Surrogate-model predictions

Within ML-r2SCAN, N_int in charge state +1 in wurtzite BeO is found to have a kinetic barrier to long-range diffusion of 1.75 eV. Interstitial Y atoms [+3] in silicon was studied in estimated r2SCAN, where its migration barrier equals 1.5 eV. Within estimated r2SCAN, Fe on the Mg site paired with a Mg vacancy [-3] in MgO (rock-salt) is found to have a migration enthalpy of 1.81 eV. Diffusing Na interstitials [+1] in zinc-blende GaP was studied in ML-estimated r2SCAN, where its migration barrier equals 1.02 eV. The +1 state of the interstitial F atom in Al2O3 (θ-phase) was studied in estimated HSE06, where its diffusion barrier equals 1.9 eV.